## BaPdThSe₃ (space group #63), Se vacancy (VSe), in the growth regime where the defect forms most readily
ML-r²SCAN with HSE06 band edges results
remark: further charges may be stable
formation energy with Fermi level in mid gap: 2.37 eV